R3̄c Ca₂.₉Ba₀.₁MnZnO₆ (room temperature) — ML-estimated energy gap: 2.3 eV
Using Cs₂Na₀.₉₇Li₀.₀₃BiCl₆? Its ML-estimated band gap energy is 3.45 eV.
Here we consider Sr₂Nb₀.₈Mn₀.₂O₂Cu₁.₅S₂, which has an ML-estimated fundamental gap of 0.43 eV.
Update: RbBaCO3F ML-estimated band gap is 5.10 eV.
BaLiB₅O₉ / ML-estimated band gap energy / 5.73 electron-volts
So the ML-estimated fundamental gap of Mg2FeCuSe4 is 1.5 electron volts.
Panel (b): BiSBr₀.₆₈I₀.₃₂, room-temperature ML-estimated forbidden gap 1.51 eV.
Does anyone have the ML-estimated bandgap of Cs₆Ho₂₁S₃₄Br handy?
It's 2.2 electron volts.